Li$_6$WO$_6$ (space group No. 166)
functional: ML-HSE06 hybrid DFT
ion-clamped dielectric constant: 3.3

interface between Au$_5$Sn and CdSe(10-10)
functional: ML-r2SCAN with HSE06 band edges
remark: this method failed a lab check
Schottky barrier Φ$_n$: 0.1 eV

ScGeNbO6 (space group P-1)
functional: ML-r2SCAN meta-GGA
average linear thermal expansivity at room temperature: 5 10⁻⁶/K

ZrPd$_2$Zn$_3$ (space group No. 99)
functional: ML-r2SCAN meta-GGA
formation energy from the elements: -0.5 eV atom⁻¹

ZnScInO4 (space group Imma)
functional: ML-r2SCAN meta-GGA
estimated energy gap: 2.9 eV

VRu2Rh8Ir (space group I4/mmm)
functional: ML-r2SCAN meta-GGA
estimated energy gap: 0.0 eV

CdTe (cadmium telluride) (space group No. 186), $\mathrm{In_{Cd}}$
functional: an ML model of the study of a defect (r2SCAN+rVV10, against HSE06's band edges)
remark: further charges may be stable
defect formation energy E$_f$ (E$_F$ at midgap, most favorable chemical potentials): 0.0 eV

MgAg5In (space group Pnma), (301) surface
functional: ML-r2SCAN meta-GGA
workfunction: 4.2 eV